{"compound": "trigonal Ga20Co5Cu3Ni2Te40", "space_group": "P3, No. 143", "method": "ML-r2SCAN+rVV10", "hole mass [m_0]": 2.10}
{"compound": "interface between AlSc and a-HfO2", "method": "ML-DFT (r2SCAN)", "remark": "a learned potential made the glass", "work of separation with slabs frozen at the interface geometry [J/m²]": 3.25}
{"compound": "amorphous Y94La6 oxide", "method": "ML-r2SCAN with HSE06's shift", "remark": "a learned potential made the glass; this method failed a lab check", "estimated Tauc band gap [eV]": 5.16}
{"compound": "rhombohedral Mg2Al2Se5", "space_group": "R-3m, No. 166", "method": "ML-r2SCAN+rVV10", "ΔH_f [eV per atom]": -1.20}
{"compound": "monoclinic Sc4In2Te6S3", "space_group": "P21, No. 4", "method": "ML-hybrid DFT (HSE06)", "estimated VBM–CBM gap [eV]": 1.32}
{"compound": "monoclinic Cd3Al2Sn2As2P2S4", "space_group": "P2, No. 3", "method": "ML-DFT (r2SCAN)", "bulk modulus [GPa]": 56}
{"compound": "YB2 on AlGaAs2(001)", "method": "ML-DFT (r2SCAN)", "interfacial energy [J/m²]": 0.27}
{"compound": "cubic IrPdGaAl", "space_group": "F-43m, No. 216", "method": "ML-DFT (r2SCAN)", "plasma frequency [eV]": 6.73}
{"compound": "BaSnP2", "space_group": "C2/c", "system": "C on P's site", "method": "ML-r2SCAN+rVV10 with HSE06 band edges", "remark": "further charges may be stable", "trap level E_t − E_v (0/-1) [eV]": 0.61}
{"compound": "triclinic K14SrZn2In7P16", "space_group": "P-1, No. 2", "method": "ML-hybrid DFT (HSE06)", "ε_∞": 6.24}
{"compound": "rhombohedral ZnAlAsS", "space_group": "R3m, No. 160", "method": "ML-DFT (r2SCAN)", "remark": "without LO-TO splitting", "highest-frequency Γ mode without LO–TO splitting [cm-1]": 414}
{"compound": "interface between crystalline HfYN2 and a-HfO2", "method": "ML-DFT (r2SCAN)", "remark": "a learned potential made the glass; this method failed a lab check", "effective metal work function [eV]": 3.35}